Estimates, from a fitted model

# ML-estimated fundamental gap [electronvolts]; ML-estimated Debye θ [kelvins]; ML-estimated elastic modulus [gigapascals]; ML-estimated modulus of compression [GPa]; ML-estimated formation energy [eV/atom]
LiScTe2, 1.16 232 57 36 -1.36
LiAl0.44In0.56Te2, 2.07 188 31.6 29 -0.75
SrZrSe3, 1.23 241 71 61 -1.84
CuMgZr4S4N4 [Pbcn], 1.77 418 149 130 -1.62
CsP0.5Se4Sn0.5, 1.84 138 19.7 15 -0.61
Sr3Ge(InSe4)2, 2.22 206 48.9 38 -1.32
NaGe3I6Cl, 2.30 129 19.1 15 -0.56
Mn2TeSe2O10, 2.96 327 68 51 -1.36
Pm6HoMnPO10, 2.46 385 160 130 -3.44
Li4.56Ga0.44TeO6, 4.70 570 135 90 -2.06
Cd0.52Zn0.48S, 2.87 265 65 68 -0.89
BAs0.9Sb0.1, 1.69 628 269 140 -0.13
NaSb5Se8, 1.06 181 37.7 34 -0.37
TlBP2O6, 4.93 282 44.0 30 -2.21
Cs6Ag7Hg2Sb3I26, 1.64 101 16.5 13 -0.71
KSiSbS5 [P-1], 2.41 218 28.5 19 -0.78